{"compound": "orthorhombic SrBi2Sb2", "space_group": "Cmcm", "method": "ML-r²SCAN+rVV10", "N(E_F) with SOC [per eV per atom]": 0.39}